Surrogate-model predictions

* alpha-quartz SiO2 (space group P3221), interstitial N paired with the Ga-on-Si substitution at nearest-neighbour distance: surrogate HSE06 binding energy for Ga_Si(0) + N_i(+1) → Ga_Si–N_i(+1) 2.29 eV
* 4H-SiC (space group P63mc), Se_Si-Si_C complex: ML-predicted HSE06 (remark: shallow levels aren't counted) energy of the +2/+1 transition above the valence band top 1.81 eV